Rough figures, taken from calculations and perturbed at random.

The valence offset (film less substrate) for the cubic ZnSe(110)/tetragonal BaTiO₃(110) heterojunction, according to approximate r2SCAN+rVV10 with HSE06 band edges, is about 3.0 eV.
The approximate r2SCAN+rVV10 with HSE06 band edges number for the valence offset (film less substrate) of the rhombohedral MgPdF₆(213̄2̄)/tetragonal MgF₂(110) heterojunction is about -0.7 eV.
Using approximate r2SCAN+rVV10 with HSE06 band edges, we find that the valence offset (film less substrate) for the orthorhombic Ag₂BaSnSe₄(001)/rhombohedral Ga₂O₃(011̄2) heterojunction is about 3.6 eV.
The valence offset (film less substrate) for P3221 SiO2(10-10) on R-3c Cr2O3(01-12), according to approximate r2SCAN+rVV10 with HSE06 band edges, is -0.93 eV.
In the case of the cubic GaSb(110)/orthorhombic SnS(100) heterojunction, the valence offset (film less substrate) from approximate r2SCAN+rVV10 with HSE06 band edges is about 0.4 eV.
Here the valence offset (film less substrate) for C2/m AlNbO4(20-1) on P3221 SiO2(10-10) is given by approximate r2SCAN+rVV10 with HSE06 band edges as about 2.02 eV.
Within the approximate r2SCAN+rVV10 with HSE06 band edges approximation, the valence offset (film less substrate) for the trigonal AgScSe₂(101̄2)/tetragonal CuBSe₂(110) heterojunction takes the value about 0.65 eV.
